Neural-network predictions for possibly hypothetical materials

film of crystalline MoAlN2 on a-ZrO2 by ML-r2SCAN meta-GGA (remark: a learned potential made the glass) → unrelaxed work of separation 2.8 J/m²
InP–AlAs0.125Sb0.875 heterointerface, coherently strained to (001)-oriented InAs by ML-HSE06 + spin-orbit coupling (remark: this method failed a lab check) → electron barrier from the first layer into the second 0.9 eV
crystalline Nb3ZrN4 on amorphous ZrO2 by ML-r2SCAN meta-GGA (remark: a learned potential made the glass; this method failed a lab check) → effective work function 3.6 eV
amorphous Co93Ta7 by ML-r2SCAN meta-GGA (remark: a learned potential made the glass) → density 9.8 g/cm³
PbWO4(101) covered by Al(001) by ML-r2SCAN+rVV10 (remark: this method failed a lab check) → work of separation 0.6 J/m²
orthorhombic Mg2SiO4(010)/SiO2(100) (P4_12_12) by ML-r2SCAN+rVV10 with HSE06 band edges → valence offset (film less substrate) 0.7 eV
Rh3Ga2Al3O12 [Ia-3d] by ML-r2SCAN meta-GGA → bulk modulus 220 GPa
amorphous La71Zr29 oxynitride with 39% N by ML-r2SCAN with HSE06's shift (remark: a learned potential made the glass; this method failed a lab check) → predicted Tauc gap 3.0 eV
Si0.65625Ge0.21875Sn0.125–In0.25Al0.75As0.375P0.625 heterointerface, coherently strained to (001)-oriented GaAs by ML-HSE06 + spin-orbit coupling (remark: this method failed a lab check) → electron barrier from the first layer into the second 0.2 eV
HgB4S7 [Pmn2_1, #31], Fe(Hg) by ML-r2SCAN with HSE06 band edges (remark: further charges may be stable) → transition level above valence band (+1/0) 0.5 eV
Pr2Zn17(01-15) surface [R-3m, #166] by ML-RPBE → adsorption energy of CO by RPBE -0.7 eV
ZnP2O6 [C2/c, #15], Li(Zn), in the growth limit that most favours this defect by ML-r2SCAN with HSE06 band edges (remark: further charges may be stable) → formation energy with Fermi level in mid gap -0.4 eV